ML-r2SCAN+rVV10 predicts that the cobalt (0001)/1L antimonene junction has a unrelaxed work of separation of 1.45 J/m².